# Approximate values from a learned model for materials that may not exist

We ran ML-r2SCAN meta-GGA on Ba2GaSn3 (Pmm2) and found that its compression modulus is 37.2 GPa.
We ran ML-r2SCAN meta-GGA on Mg5B4 (R-3m) and found that its compression modulus is 81 GPa.
When RhTiTe4 (C2/m) is calculated with ML-r2SCAN meta-GGA, the compression modulus is 29.0 GPa.
When HfCrAl6 (P4/mmm) is calculated with ML-r2SCAN meta-GGA, the compression modulus is 108 GPa.
We ran ML-r2SCAN meta-GGA on LS2 (Li2Si2O5) (P21/c) and found that its compression modulus is 63 GPa.
We ran ML-r2SCAN+D4 on Al12AgSn7S15 (P213) and found that its compression modulus is 35.0 GPa.
We ran ML-r2SCAN+rVV10 on Cs3K6H3Se4S2 (P21/c) and found that its compression modulus is 15.9 GPa.
When Ru2IrO6 (Pmma) is calculated with ML-r2SCAN meta-GGA, the compression modulus is 276 GPa.
We ran ML-r2SCAN+rVV10 on Y8Ga3Te4Se (R-3m) and found that its compression modulus is 63 GPa.
When NaSH (Cmc21) is calculated with ML-r2SCAN meta-GGA, the compression modulus is 20.0 GPa.
We ran ML-r2SCAN meta-GGA on Bi6HfO8(SbO4)2 (C2) and found that its compression modulus is 73 GPa.
We ran ML-r2SCAN meta-GGA on LaCuAl (P63/mmc) and found that its compression modulus is 65 GPa.
When Y2Ni4InGa3 (P-4m2) is calculated with ML-r2SCAN meta-GGA, the compression modulus is 117 GPa.
We ran ML-r2SCAN meta-GGA on ZrSi2N4 (P21/c) and found that its compression modulus is 202 GPa.
We ran ML-r2SCAN meta-GGA on Hf16Ge12AsS16F3 (R3m) and found that its compression modulus is 89 GPa.
When Zn2InAl2Sn (C2/m) is calculated with ML-r2SCAN meta-GGA, the compression modulus is 61 GPa.
We ran ML-r2SCAN meta-GGA on W2Ge9Ga3 (Cccm) and found that its compression modulus is 107 GPa.
When Ni9Al6Si10 (R3m) is calculated with ML-r2SCAN meta-GGA, the compression modulus is 163 GPa.
We ran ML-r2SCAN meta-GGA on Th5AlIrPb3 (R3m) and found that its compression modulus is 77 GPa.
When Mn3Tl2Ni3O9 (R-3m) is calculated with ML-r2SCAN+U, the compression modulus is 130 GPa.
When Rb6La12Sc2NbZn3 (P4/mbm) is calculated with ML-r2SCAN meta-GGA, the compression modulus is 16.4 GPa.
When UMoP3F13 (P-62m) is calculated with ML-r2SCAN+U, the compression modulus is 17.8 GPa.
We ran ML-r2SCAN meta-GGA on CsTi6N4O2 (P-421m) and found that its compression modulus is 119 GPa.
We ran ML-r2SCAN meta-GGA on Ti6V6N11 (C2/m) and found that its compression modulus is 262 GPa.